Surrogate-model predictions for possibly hypothetical materials (not calculations)

Within ML-r²SCAN+rVV10, double-layer NiI2 (remark: this method failed a lab check) is found to have a work of separation of 0.228 J/m^2. double-layer HfBiS4 was studied in ML-r²SCAN+rVV10 (remark: this method failed a lab check), where its work of separation equals 0.316 J/m^2. double-layer Mo6CuTe6 was studied in ML-r²SCAN+rVV10 (remark: this method failed a lab check), where its work of separation equals 0.348 J/m^2. Within ML-r²SCAN+rVV10, double-layer ZrTeSe (remark: this method failed a lab check) is found to have a work of separation of 0.295 J/m^2.